ML-r²SCAN+rVV10 predicts that Fm-3m TiN(100) on Pmn21 Ag3PS4(100) (remark: this method failed a lab check) has a work of separation of 0.85 J/m².

an ML model of the study of a defect (r²SCAN, against HSE06's band edges) gives H$_{i}$ in tetragonal B$_4$As$_3$P (space group I$\bar{4}$2m) (remark: further charges may be stable) a defect's formation energy in mid-gap, under the growth that favours it of 3.11 eV.

ML-DFT-r2SCAN gives the (20-21) surface of SrCuZn (space group P-6m2) a work function of 2.94 eV.

ML-r²SCAN+rVV10 with HSE06 band edges gives TiC(100) on a SmSI(0001) substrate (remark: this method failed a lab check; 4f levels left out) an electron barrier of 0.81 eV.

ML-DFT-r2SCAN predicts that triclinic Ca$_{11}$Hf$_2$ZrV$_6$SnO$_{34}$ (space group P$\bar{1}$) (at T = 300 K) has an isotopically pure lattice thermal conductivity of 2.26 W/(m K).

ML-r²SCAN+rVV10 with HSE06 band edges gives Ar$_{i}$ in orthorhombic BaAg$_2$SnSe$_4$ (space group I222) (Δμ at the growth limit of lowest defect ΔH$_f$) (remark: further charges may be stable) a formation energy with Fermi level in mid gap of 1.64 eV.

an ML model of a dielectric-dependent hybrid + SOC predicts that the interface of SrTiO$_3$ with NaNbO$_3$ grown on AgTaO$_3$(001) (remark: this method failed a lab check) has a hole barrier from the first layer into the second of 0.31 eV.

ML-DFT-r2SCAN gives a (10$\bar{1}$6) slab of hexagonal Mn$_4$GeB$_4$As (space group P6$_3$/mmc) a surface energy of 1.50 J/m2.

ML-DFT-r2SCAN gives the Au$_3$Cu–amorphous HfO$_2$ interface, interfacial oxygen 7 nm⁻² (remark: a learned potential made the glass) a unrelaxed work of separation of 2.95 J/m².

ML-r²SCAN+rVV10 gives Sm2InTe (space group R-3m) a shear modulus of 25.3 GPa.

ML-DFT-HSE06 predicts that monoclinic Mn$_{14}$H$_{13}$N$_3$O$_3$S (space group P2$_1$) has a predicted band gap of 2.30 eV.

ML-r²SCAN+rVV10 with HSE06 band edges gives P63/mmc Hf(10-10) on P4/nmm BiOCl(001), fit 2 (remark: this method failed a lab check) an electron barrier of -0.16 eV.

ML-DFT-HSE06 predicts that monoclinic Sr$_3$Ga$_2$P$_4$ (space group C2/c) has a predicted band gap of 1.74 eV.

ML-r²SCAN with HSE06's shift predicts that amorphous In64Sn25W6Mg5 oxide (remark: a learned potential made the glass; this method failed a lab check) has a predicted Tauc gap of 2.59 eV.

ML-r²SCAN+U+rVV10 gives monoclinic Rb$_2$Ni(LaO$_3$)$_2$·4H$_2$O (space group P2$_1$/c) a bulk modulus of 44.7 GPa.

ML-DFT-HSE06 predicts that tetragonal CsDyTeIBr$_3$ (space group I$\bar{4}$m2) has an electronic permittivity of 3.95.